Surrogate-model predictions

According to ML-predicted r2SCAN+rVV10, grossite CaAl4O7(100) on top of tetragonal InPS4(100) has a work of separation of 0.68 J/m².
According to ML-predicted r2SCAN+rVV10, cubic RhSi(100) on top of cubic LaTe(100) has a work of separation of 2.03 J/m².